Surrogate-model predictions

formula  system  method  stabilization energy of the pair in Mg_Zr(-2) + W_Zr(+1) → Mg_Zr–W_Zr(-1) [eV]
m-ZrO2  Mg replacing a Zr atom next to W replacing a Zr atom  ML-HSE06  0.61